# Predictions of a model fitted to DFT for known or invented materials

According to ML-DFT (r2SCAN), Ca2Pd4InW3 (No. 115) has an unscreened plasma energy of the conduction electrons of 3.32 eV.